Estimated by a model fitted to DFT

compound, method, remark, work of separation [J/m²]
B-ended TaB2(0001)/K(110) interface, ML-predicted r2SCAN+rVV10, "this method has passed no lab check, and failed one on pairs that react", 1.44
Pnma MoGe2(100) on P63/mmc CrSb(0001), ML-predicted r2SCAN+rVV10, -, 2.68
Pm-3m ScPt(110) on I4/mcm Zr2Si(211), ML-predicted r2SCAN+rVV10, -, 2.94
P42/nmc HfO2(100) on Ama2 Sr2SnS4(010), ML-predicted r2SCAN+rVV10, -, 1.08
film of monoclinic Pd7Se2(10-1) on orthorhombic YGe(001), ML-predicted r2SCAN+rVV10, -, 3.13
film of hexagonal Mg(0001) on tetragonal Sr3SiO5(110), ML-predicted r2SCAN+rVV10, this method failed a lab check: work of separation, 0.71
film of orthorhombic V6Si5(010) on cubic Cu3Au(100), ML-predicted r2SCAN+rVV10, -, 3.56
film of hexagonal Ho(0001) on B2 HoMg(110), ML-predicted r2SCAN+rVV10, -, 2
film of orthorhombic BaAg2(011) on tetragonal Mo5Ge3(101), ML-predicted r2SCAN+rVV10, -, 1.76
Cu3Au(111) on Nb2O5(111) (B-type pentoxide structure), ML-predicted r2SCAN+rVV10, this method failed a lab check: a work of adhesion's change between two substrates, 0.89
MgCO3(10−14)/Fe(110) interface, ML-predicted r2SCAN+rVV10, this method failed a lab check: a work of adhesion's change between two substrates, 0.64
film of tetragonal LaOF(101) on hexagonal CaAgAs(0001), ML-predicted r2SCAN+rVV10, -, 0.69
film of cubic ScAl3(110) on tetragonal TiAlN2(001) [rock salt (100)], ML-predicted r2SCAN+rVV10, -, 2.19
film of tetragonal Zr3GeO8(101) on monoclinic Ta2O5(100), ML-predicted r2SCAN+rVV10, -, 1.72
film of cubic ScPt3(100) on Heusler Co2FeSi(111), ML-predicted r2SCAN+rVV10, -, 4.39
P63/mmc Zn(0001) on Pm-3m VRh3(100), ML-predicted r2SCAN+rVV10, -, 3.7
film of pyrite-type CuS2(110) on fcc Au(110), ML-predicted r2SCAN+rVV10, -, 1.3
film of B2 TiTc(100) on tetragonal GeO2(100), ML-predicted r2SCAN+rVV10, this method failed a lab check: work of separation, 3.93
Cmcm ScGe2(001) on Fm-3m Al(111), ML-predicted r2SCAN+rVV10, -, 1.89
film of cubic YIr2(111) on tetragonal V5Si3(101), ML-predicted r2SCAN+rVV10, -, 4.41
film of tetragonal TiAlN2(001) [rock salt (100)] on fcc Th(100), ML-predicted r2SCAN+rVV10, -, 1.87
film of rhombohedral Sr2NBr(10-14) on tetragonal Cu2HgSiTe4(110), ML-predicted r2SCAN+rVV10, -, 0.83
film of tetragonal Nb5Se4(100) on hexagonal TaB2(10-11), ML-predicted r2SCAN+rVV10, -, 0.9
film of rhombohedral KPrTe2(0001) on cubic C(111), ML-predicted r2SCAN+rVV10, -, 0.98